Machine-learning estimates, not calculations

We ran ML-predicted r²SCAN+rVV10 on Fm-3m Cu(110) on P4/nmm ThOSe(001) (remark: this method failed a lab check: work of separation) and found that its ideal work of separation (W_sep) is 1.08 J m⁻².

When AlP(110) covered by Os(10-11) is calculated with ML-predicted r²SCAN+rVV10 (remark: this method failed a lab check: work of separation), the ideal work of separation (W_sep) is 3.22 J m⁻².

When LaGaO3(010) covered by Rh(001) is calculated with ML-predicted r²SCAN+rVV10 (remark: this method failed a lab check: a work of adhesion's change between two substrates), the separation work is 2.4 J m⁻².

When Ca2Si(001) covered by Fe3Al2Si4(010) is calculated with ML-predicted r²SCAN+rVV10 (remark: this method failed a lab check: work of separation), the ideal work of separation (W_sep) is 1.8 J m⁻².

When Fm-3m ScB12(110) on C2/c BiVO4(010) is calculated with ML-predicted r²SCAN+rVV10 (remark: this method failed a lab check: work of separation), the ideal work of separation (W_sep) is 2.25 J m⁻².

We ran ML-predicted r²SCAN+rVV10 on LaCuOS(001) covered by CaTe(100) and found that its ideal work of separation (W_sep) is 0.89 J m⁻².

When BiOCl(001) covered by Nb(111) is calculated with ML-predicted r²SCAN+rVV10 (remark: this method failed a lab check: work of separation), the ideal work of separation (W_sep) is 1.1 J m⁻².

We ran ML-predicted r²SCAN+rVV10 on Fm-3m ThSe(100) on I4/m Ti4O5(001) and found that its ideal work of separation (W_sep) is 1.2 J m⁻².

We ran ML-predicted r²SCAN+rVV10 on R32 Ni3Se2(10-11) on I4/m Ti5Se4(110) and found that its ideal work of separation (W_sep) is 0.95 J m⁻².

We ran ML-predicted r²SCAN+rVV10 on P-3m1 Ti2O(0001) on P21 HfZrO4(001) [ferroelectric hafnia (100)] (remark: this method failed a lab check: work of separation) and found that its ideal work of separation (W_sep) is 3.62 J m⁻².

When CaZnF4(112) covered by KSmS2(0001) is calculated with ML-predicted r²SCAN+rVV10, the ideal work of separation (W_sep) is 0.31 J m⁻².

When Cu(111) on Sn-ended Zr2SnC(0001) (211 MAX structure) is calculated with ML-predicted r²SCAN+rVV10 (remark: this method has passed no lab check, and failed one on pairs that react), the separation work is 2.67 J m⁻².

When Sb2S3(100) covered by LaH2(110) is calculated with ML-predicted r²SCAN+rVV10 (remark: this method failed a lab check: work of separation), the ideal work of separation (W_sep) is 2.05 J m⁻².

We ran ML-predicted r²SCAN+rVV10 on Cu(100) covered by Hf3AlN(001) and found that its ideal work of separation (W_sep) is 3.31 J m⁻².

When Fm-3m Pt(111) on Fm-3m Ba2MgWO6(100) is calculated with ML-predicted r²SCAN+rVV10 (remark: this method failed a lab check: work of separation), the ideal work of separation (W_sep) is 1.23 J m⁻².

We ran ML-predicted r²SCAN+rVV10 on Fm-3m ScB12(111) on P-3m1 CaMg2Sb2(0001) (remark: this method failed a lab check: work of separation) and found that its ideal work of separation (W_sep) is 1.77 J m⁻².